Machine-learning estimates, not calculations

Compound & Theory & Remark & Ideal work of separation [J/m²] \\
\hline
Hf(10-10) [P63/mmc]/YSe(100) [Fm-3m] & estimated r2SCAN+rVV10 & - & 1.8 \\
NbIr(100) [P4/mmm]/CuAlSe2(110) [I-42d] & estimated r2SCAN+rVV10 & this method failed a lab check: work of separation & 2.6 \\
C2/m NbSb2(10-1) on Im-3m Ta(110) & estimated r2SCAN+rVV10 & - & 2.6 \\
Ni2B(101) [I4/mcm]/Y6WO12(01-12) [R-3] & estimated r2SCAN+rVV10 & this method failed a lab check: work of separation & 1.4 \\
PtO2(010) [Pnnm]/HfSe2(0001) [P-3m1] & estimated r2SCAN+rVV10 & - & 0.3 \\
Co2AlSi2(01-11) [P-3m1]/CaS(100) [Fm-3m] & estimated r2SCAN+rVV10 & this method failed a lab check: work of separation & 0.7 \\
CuAu(101) on ReO3(110) (rhenium trioxide structure) & estimated r2SCAN+rVV10 & this method has passed no lab check, and failed one on pairs that react & 0.6 \\
Cs2PtC2(10-10) [P-3m1]/CuCl(110) [F-43m] & estimated r2SCAN+rVV10 & - & 0.5 \\
BaTiO3(110) [P4mm]/PtO2(010) [Pnnm] & estimated r2SCAN+rVV10 & - & 1.7 \\
CoGe2(110) [Cmce]/XeF2(101) [I4/mmm] & estimated r2SCAN+rVV10 & this method failed a lab check: work of separation & 2.3 \\
Fm-3m Li2O(111) on P-3m1 SnS2(0001) & estimated r2SCAN+rVV10 & - & 0.3 \\
PdCoO2(0001) [R-3m]/K2SO4(100) [Pnma] & estimated r2SCAN+rVV10 & this method failed a lab check: work of separation & 0.5 \\
TbHg(110) [Pm-3m]/Ag3Sn(100) [Pmmn] & estimated r2SCAN+rVV10 & - & 1.9 \\
I4/mcm CuAl2(110) on Pm-3m CsPbCl3(100) & estimated r2SCAN+rVV10 & this method failed a lab check: work of separation & 0.9 \\
CaH2(001) [Pnma]/Cs2PtC2(10-10) [P-3m1] & estimated r2SCAN+rVV10 & - & 0.5 \\
P4/mbm Mo3B2(110) on P-3m1 CaMg2Bi2(0001) & estimated r2SCAN+rVV10 & this method failed a lab check: work of separation & 2 \\